Output of a DFT surrogate for possibly hypothetical materials (not simulated directly):

V$_2$O$_5$ in Pmmn, at 300 K by ML-r2SCAN+rVV10 → lattice thermal conductivity κ$_l$ in the absence of isotopic disorder 6.9 W/(m·K)
ML PbI$_2$ supported on ZrSiTe by ML-r2SCAN+rVV10 → unrelaxed work of adhesion 0.19 J/m2